| Formula | Space group | System | Functional | Remark | Result |
|---|---|---|---|---|---|
| SnSi23O48 | Cc, monoclinic | - | ML-r²SCAN | - | bulk modulus K 33.9 GPa |
| β-Al0.25In0.5Ga1.25O3/β-(In0.125Ga0.875)2O3 heterostructure grown on β-AlGaO3(010) | - | - | an ML model of a dielectric-dependent hybrid + spin-orbit coupling | this method failed a lab check | CBO (second layer − the first layer) 0.11 eV |
| InGaAs (In fraction 0.0625)/Al0.375Ga0.625As0.9375P0.0625 heterostructure grown on GaAs(001) | - | - | ML-HSE06 + spin-orbit coupling | this method failed a lab check | VBO (first layer − the second layer) 0.27 eV |
| LiNbI3Br3 | R3, rhombohedral | - | ML-r2SCAN+rVV10 | - | bulk modulus K 13.0 GPa |
| Ca4Ag3Sb | R-3m | (11-20) surface | an ML model of the study of adsorption in HSE06+D4 (starting from r2SCAN+rVV10's structures) | - | energy change on oxygen adsorption using the HSE06 hybrid functional with Grimme's D4 dispersion -1.90 eV |
| Y2MgO4(001) surface | C2/m, monoclinic | from the bulk band edges | ML-HSE06 | - | IP 6.95 eV |
| La2O3(0001) with a Re(0001) overlayer | - | - | ML-r2SCAN+rVV10 with HSE06 band edges | - | barrier height Φ_Bn 1.87 eV |
| CaPbV2O8 | Pnnm, orthorhombic | - | ML-r2SCAN+U | - | bulk modulus K 65 GPa |
| Hf-ended SrHfO3(010) with a K(110) overlayer | - | - | ML-r2SCAN+rVV10 | this method failed a lab check | W_sep 0.71 J/m^2 |
| As2S5 | Fdd2 | - | ML-HSE06 | - | predicted energy band gap 3.06 eV |
| K0.5Ag0.5NbO3/LaScO3 on KTaO3(001) | - | - | an ML model of a dielectric-dependent hybrid + spin-orbit coupling | this method failed a lab check | VBO (first layer − the second layer) 0.36 eV |
| Th4HfN3 | Pm-3m, cubic | - | ML-r²SCAN | - | shear modulus G 70 GPa |
| La2MgRh4As3 | P-4m2, tetragonal | - | ML-r²SCAN | - | bulk modulus K 131 GPa |
| BaPtSe | P21/c | - | ML-r²SCAN | - | bulk modulus K 55 GPa |
| film of Al(111) (Fm-3m) on ZnAl2O4(110) (Fd-3m) | - | - | ML-r2SCAN+rVV10 | this method failed a lab check | W_sep 1.50 J/m^2 |
| lead monoselenide (PbSe) | Fm-3m, cubic | point defect Si_{Se} | ML-r2SCAN+rVV10 with HSE06 band edges | further charges may be stable | donor level (1+/0) above E_v 0.16 eV |
| Rb2CeAg2Se4 | C2/m, monoclinic | - | ML-r2SCAN+rVV10 | - | CBM effective mass 29 m_0 |
| melt-quenched amorphous Nb0.9Ta0.07Ge0.03O2.485 | - | - | ML-r2SCAN+rVV10 | a learned potential made the glass | gravimetric density 4.31 g/cm³ |
| NaNiIO6 | P312, trigonal | - | ML-r2SCAN+U and HSE06 | - | total (electronic + ionic) dielectric constant 7.7 |
| YCuZn(10-10) surface | P-62m, hexagonal | - | ML-r²SCAN | - | E_surf 1.39 J/m^2 |
| melt-quenched amorphous Ge4S21Te75 | - | - | an ML model of a learned potential | - | specific mass 5.21 g/cm³ |
| Gd2Zn2W3O14 | P-1, triclinic | - | ML-r²SCAN | - | total (electronic + ionic) dielectric constant 19.5 |
| PrThPd6(110) surface | Fm-3m, cubic | - | ML-r²SCAN | - | work function Φ 3.66 eV |
| Ca5Dy2Ge2O12 | I41md | - | ML-HSE06 | - | clamped-ion dielectric permittivity ε(∞) 3.41 |